Calculated results with some random noise added

wurtzite GaN (space group P63mc), F on N's site next to O on N's site by approximate HSE06 -> pair binding energy at total charge +3 -0.69 eV